All results below come from a machine-learned surrogate that estimates what the named method would give; none is a calculation or measurement. Some random noise has been added.

Density functional theory with ML-r2SCAN puts the segregation energy for amorphous HfTiO4 on Si(001) with the Mn interstitial at the interface (remark: an idealized interface; a learned potential made the glass) at -0.21 eV.
Note that the ML-HSE06 pair binding strength (energy by which the neutral pair lies below its separate neutral constituents) for Be occupying one Zr site adjacent to Cl occupying one O site in zircon, ZrSiO4 is about 7.0 eV.
Method: ML-r2SCAN+rVV10; property: relaxed adhesion energy (work per area to split the interface, minimized over which surface keeps the impurity); structure: the Ru(0001)/fluorite-type CdF2(111) boundary decorated with 8.0e14 Al atoms per square centimetre (remark: this method failed a lab check: a work of adhesion's change between two substrates); value: about 2.1 J/m².
This section concerns MoS2 (P63/mmc) with the Mg-on-Mo substitution sitting right next to substitutional Fe on the Mo site, whose binding energy (neutral pair relative to its separate neutral parts, positive if bound) in ML-HSE06 is about 1.25 eV.
The ML-HSE06 value of the pair binding strength (energy by which the neutral pair lies below its separate neutral constituents) for an interstitial Co atom in the first coordination shell of a single Ag atom replacing Ge in Ge (Fd-3m) is 1.2 eV.
The ML-HSE06 data give the total complex binding energy (summed formation energies of the neutral constituents minus that of the neutral cluster) for a vacancy whose nearest neighbours include one Zn and three B in germanium as 0.86 eV.
In the ML-r2SCAN description of P on the Si sublattice at the interface that Si(001) forms with YSe (remark: an idealized interface), the interface segregation energy (referenced to the dopant inside the semiconductor, negative if the best interface site attracts it) is about -0.89 eV.
The ML-HSE06 data give the interstitial trapping energy (energy before capture minus energy after, neutral charge states throughout) for the defect in silicon made by adding N at an interstitial site to a monovacancy with two Ga substituted in its first shell as 4.10 eV.
In this work, the relaxed separation energy per unit area for an interface holding Cl at 13.1 atoms per nm² between Pt(001) and InTaO4(010) (wolframite structure) (remark: not checked against measurements) at the ML-r2SCAN level is 0.1 J/m2.
System: Nb at a site normally held by Ge and a single Ta interstitial in adjacent positions in the SiGe, ordered as zinc blende (the real alloy is random) lattice; functional: ML-HSE06; association energy (energy released on pairing, with all species neutral): 1.78 eV.
Here the binding energy (cost of moving the two defects far apart, all species neutral) for quartz-type GeO2 containing Fe on the Ge sublattice and Ni on the Ge sublattice as nearest neighbours is given by ML-HSE06 as 1.8 eV.
[ML-HSE06] The neutral binding energy (referenced to the two isolated neutral defects, positive if pairing is favoured) for Ge (Fd-3m) with the Mo interstitial sitting right next to one P atom in place of a host Ge atom is 0.7 eV.
For reference, the ML-HSE06 neutral-pair binding energy for the nearest-neighbour pair of substitutional Hf on the B site and the Ta-on-B substitution in zinc-blende BAs is about 1.5 eV.
